| crystal | method | remark | result |
|---|---|---|---|
| TlInS$_2$ (0001)/InGaP$_2$ (112) [zincblende (110)] heterojunction | ML-r2SCAN+rVV10 with HSE06 band edges | - | conduction band discontinuity ΔE$_c$ (positive if higher in TlInS$_2$) -0.56 eV |
| P4/nmm LiOH(001) on Fm-3m HfO2(111), fit 2 | ML-r2SCAN+rVV10 with HSE06 band edges | - | conduction band discontinuity ΔE$_c$ (positive if higher in LiOH) 1.39 eV |
| La$_3$TaO$_7$ (110)/Fe$_2$O$_3$ (0001) heterojunction | ML-r2SCAN+rVV10 with HSE06 band edges | - | conduction band discontinuity ΔE$_c$ (positive if higher in La$_3$TaO$_7$) 1.43 eV |
| Fm-3m MgO(100) on Cm ScAl3N4(010) [wurtzite (11-20)], fit 2 | ML-r2SCAN+rVV10 with HSE06 band edges | - | conduction band discontinuity ΔE$_c$ (positive if higher in MgO) 0.29 eV |
| P-421m BaS3(001) on Fd-3m Si(100), fit 4 | ML-r2SCAN+rVV10 with HSE06 band edges | - | conduction band discontinuity ΔE$_c$ (positive if higher in BaS$_3$) 0.51 eV |
| I-42d AgAlSe2(101) on Pnma SrZnO2(001), fit 3 | ML-r2SCAN+rVV10 with HSE06 band edges | - | conduction band discontinuity ΔE$_c$ (positive if higher in AgAlSe$_2$) -0.04 eV |
| InTaO$_4$ (110)/Ge$_2$ON$_2$ (110) heterojunction | ML-r2SCAN+rVV10 with HSE06 band edges | - | conduction band discontinuity ΔE$_c$ (positive if higher in InTaO$_4$) 0.12 eV |
| BaF$_2$ (110)/GeSe (001) heterojunction | ML-r2SCAN+rVV10 with HSE06 band edges | - | conduction band discontinuity ΔE$_c$ (positive if higher in BaF$_2$) 3.52 eV |
| CeO$_2$ (110)/MoSe$_2$ (0001) heterojunction | ML-r2SCAN+rVV10 with HSE06 band edges | - | conduction band discontinuity ΔE$_c$ (positive if higher in CeO$_2$) 1.07 eV |
| LiH (100)/AgCoO$_2$ (10$\bar{1}$0) heterojunction | ML-r2SCAN+rVV10 with HSE06 band edges | - | conduction band discontinuity ΔE$_c$ (positive if higher in LiH) 1.86 eV |
| Y$_2$Ti$_2$O$_7$ (110)/BaTiSi$_3$O$_9$ (11$\bar{2}$0) heterojunction | ML-r2SCAN+rVV10 with HSE06 band edges | - | conduction band discontinuity ΔE$_c$ (positive if higher in Y$_2$Ti$_2$O$_7$) 0.04 eV |
| InSe (0001) [P6$_3$/mmc]/CdZnTe$_2$ (100) [zincblende (110)] heterojunction | ML-r2SCAN+rVV10 with HSE06 band edges | - | conduction band discontinuity ΔE$_c$ (positive if higher in InSe) -0.75 eV |
| BaSe$_3$ (100)/GaAs (110) heterojunction | ML-r2SCAN+rVV10 with HSE06 band edges | - | conduction band discontinuity ΔE$_c$ (positive if higher in BaSe$_3$) -0.31 eV |
| ZnGa$_2$O$_4$ (100)/AlInAs$_2$ (112) [zincblende (110)] heterojunction | ML-r2SCAN+rVV10 with HSE06 band edges | - | conduction band discontinuity ΔE$_c$ (positive if higher in ZnGa$_2$O$_4$) -0.20 eV |
| TlSbTe$_2$ (0001)/AlSb (110) heterojunction | ML-r2SCAN+rVV10 with HSE06 band edges | - | conduction band discontinuity ΔE$_c$ (positive if higher in TlSbTe$_2$) -1.08 eV |
| F-43m GaSb(110) on Pnma SrHfO3(101), fit 2 | ML-r2SCAN+rVV10 with HSE06 band edges | - | conduction band discontinuity ΔE$_c$ (positive if higher in GaSb) -1.89 eV |
| P (010)/Cu$_3$TaS$_4$ (100) heterojunction | ML-r2SCAN+rVV10 with HSE06 band edges | - | conduction band discontinuity ΔE$_c$ (positive if higher in P) -1.65 eV |
| CsH (100)/CuScO$_2$ (11$\bar{2}$2) heterojunction | ML-r2SCAN+rVV10 with HSE06 band edges | - | conduction band discontinuity ΔE$_c$ (positive if higher in CsH) -0.87 eV |
| KH (100)/CdZnTe$_2$ (001) [zincblende (100)] heterojunction | ML-r2SCAN+rVV10 with HSE06 band edges | - | conduction band discontinuity ΔE$_c$ (positive if higher in KH) 1.44 eV |
| F-43m ZnS(110) on F-43m InAs(110), fit 3 | ML-r2SCAN+rVV10 with HSE06 band edges | - | conduction band discontinuity ΔE$_c$ (positive if higher in ZnS) 1.81 eV |
| cubic CuI (110)/BaAgP (10$\bar{1}$0) heterojunction, lattice match 2 | ML-r2SCAN+rVV10 with HSE06 band edges | - | conduction band discontinuity ΔE$_c$ (positive if higher in CuI) 0.67 eV |
| PtO$_2$ (010)/Au$_2$O$_3$ (010) heterojunction | ML-r2SCAN+rVV10 with HSE06 band edges | - | conduction band discontinuity ΔE$_c$ (positive if higher in PtO$_2$) -0.18 eV |
| PbO (100)/SrMg$_2$Sb$_2$ (0001) heterojunction | ML-r2SCAN+rVV10 with HSE06 band edges | - | conduction band discontinuity ΔE$_c$ (positive if higher in PbO) -0.41 eV |
| C2/c NdB3O6(10-1) on R-3m RbYO2(10-14) | ML-r2SCAN+rVV10 with HSE06 band edges | 4f levels left out | conduction band discontinuity ΔE$_c$ (positive if higher in NdB$_3$O$_6$) 0.99 eV |